Compound, Space group, Method, Reflectance (633 nm) [%]
rhombohedral Fe₉InAl₂Sc₆, "R3̄m, No. 166", ML-DFT-r2SCAN, 54.9
tetragonal Pt₁₀Ag₈Al₆Mn₃Hf₅, "P4, No. 75", ML-DFT-r2SCAN, 53.8
K8Os4O3, I4/mmm, ML-r2SCAN+rVV10, 28.6
ScTiW2, Fm-3m, ML-DFT-r2SCAN, 55.4
BaSrFeSi, R3m, ML-r2SCAN+rVV10, 47.4
Ge3Cu4Pt, I4/mmm, ML-DFT-r2SCAN, 72.6
cubic Al₃Ti₃N, "Fd3̄m, No. 227", ML-DFT-r2SCAN, 49.6
tetragonal V₇Ti, "I4/mmm, No. 139", ML-DFT-r2SCAN, 51.8
monoclinic Ni₃Mn₁₆Mg₃, "C2/m, No. 12", ML-r2SCAN+rVV10, 55.8
hexagonal Nb₂Ni₃Fe, "P6/mmm, No. 191", ML-DFT-r2SCAN, 61.6
Pa3Y3O, Fd-3m, ML-DFT-r2SCAN, 63.0
orthorhombic YLaSr₄O₆, "Pnma, No. 62", ML-DFT-r2SCAN, 20.1
orthorhombic Pd₁₀Ag₃Cr₂Sr₁₀Ba₁₅, "Pbam, No. 55", ML-DFT-r2SCAN, 53.7
orthorhombic ZnScSi, "Pnma, No. 62", ML-DFT-r2SCAN, 50.8
Pr2Zn5Te, Cmcm, ML-DFT-r2SCAN, 51.4
orthorhombic RuMn₃V₄, "Pmmm, No. 47", ML-DFT-r2SCAN, 52.1